{"formula": "Na₃Bi₂YTe₆", "sg": "C2/m", "xc": "ML-r²SCAN+rVV10 shifted to the HSE06 gap", "optical constant n at 589 nm": 4.14}
{"formula": "KInW2O8", "sg": "P-3m1", "xc": "ML-r²SCAN shifted to the HSE06 gap", "optical constant n at 589 nm": 1.76}
{"formula": "ordered TlZn₀.₇₅Cd₀.₂₅Br₃", "sg": "R3m", "xc": "ML-r²SCAN+rVV10 shifted to the HSE06 gap", "optical constant n at 589 nm": 2.12}
{"formula": "YFeAg₄F₁₀", "sg": "Cmmm", "xc": "ML-r²SCAN shifted to the HSE06 gap", "optical constant n at 589 nm": 1.66}
{"formula": "KRb₂(OH)₃", "sg": "P2₁/m", "xc": "ML-r²SCAN+rVV10 shifted to the HSE06 gap", "optical constant n at 589 nm": 1.57}
{"formula": "Na2Cd2Te3", "sg": "P21/c", "xc": "ML-r²SCAN shifted to the HSE06 gap", "optical constant n at 589 nm": 2.88}
{"formula": "LiCrSnSe₃", "sg": "Cmcm", "xc": "ML-r²SCAN shifted to the HSE06 gap", "optical constant n at 589 nm": 3.80}
{"formula": "C₂H₈Br₃CuPO", "sg": "P-1", "xc": "ML-r²SCAN+rVV10 shifted to the HSE06 gap", "optical constant n at 589 nm": 1.85}
{"formula": "ordered YOBr₀.₅Cl₀.₅", "sg": "P4mm", "xc": "ML-r²SCAN+U shifted to the HSE06 gap", "optical constant n at 589 nm": 2.01}
{"formula": "ZrNF (zirconium nitride fluoride)", "sg": "R-3m", "xc": "ML-r²SCAN+rVV10 shifted to the HSE06 gap", "optical constant n at 589 nm": 2.39}
{"formula": "NaLuGeO4", "sg": "Pnma", "xc": "ML-r²SCAN shifted to the HSE06 gap", "optical constant n at 589 nm": 1.75}
{"formula": "Lu₂Al₄O₈(O₂)", "sg": "P-1", "xc": "ML-r²SCAN shifted to the HSE06 gap", "optical constant n at 589 nm": 1.81}